Properties predicted by machine learning for materials that may not exist (not simulated directly).

Compound; Symmetry; Case; Method; Specific surface energy [J m-2]
Ta3Re3Co2B; P-62m; (21-30)-oriented surface; ML-r²SCAN; 3.3
K6Ba5C2O12; Cc; (0 1 0)-oriented surface; ML-r²SCAN; 0.6
Sm2Pd5Au5; Cmmm; (1 1 1)-oriented surface; ML-r²SCAN; 1.3
Lu2HfTiB8; Pmmn; (1 0 0)-oriented surface; ML-r²SCAN; 2.9
K3Mg3Sc3TeSe8; P-1; (0 0 1)-oriented surface; ML-r²SCAN; 0.3
Pd2CoB2; P63cm; (20-21)-oriented surface; ML-r²SCAN; 1.8
CsCu2Au3; P6/mmm; (11-24)-oriented surface; ML-r²SCAN; 0.6
LuCoGa; Pnma; (1 0 0)-oriented surface; ML-r²SCAN; 1.7
Ag; P4132; (1 0 0)-oriented surface; ML-r²SCAN+rVV10; 1.2
LiAuCl4; C2/m; (110) surface; ML-r²SCAN; 0.1
Ni3PtO6; P21/c; (100) surface; ML-r²SCAN; 1.3
FrCsYbBr4; P422; (1 0 1)-oriented surface; ML-r²SCAN+rVV10; 0.3
Ta5Ir4Au; P4/mmm; (1 0 2)-oriented surface; ML-r²SCAN; 2.5
CdSi4I2; P-3m1; (10-12)-oriented surface; ML-r²SCAN+D4; 0.6
CePa3C4; P4/mmm; (3 1 2)-oriented surface; ML-r²SCAN; 1.4
In5Si2; P21/m; (10-2) surface; ML-r²SCAN; 0.4
Y4Ge2N; I4/mmm; (001) surface; ML-r²SCAN; 0.8
Na11Ca6CuSb4O22; P1; (1 0 0)-oriented surface; ML-r²SCAN+U+rVV10; 0.9
Ge2AsTe2; R3m; (21-31)-oriented surface; ML-r²SCAN; 0.2
Cs2LiGaF6; Fm-3m; (110) surface; ML-r²SCAN; 0.3
Ca3MnNi8; R3m; (11-23)-oriented surface; ML-r²SCAN; 1.4
Rb6MgF8; Fm-3m; (2 1 0)-oriented surface; ML-r²SCAN; 0.3
Ag2CdZn3In2S8; P-4; (1 0 1)-oriented surface; ML-r²SCAN+rVV10; 0.6
Y2CuO4; Cmce; (1 1 0)-oriented surface; ML-r²SCAN; 1.3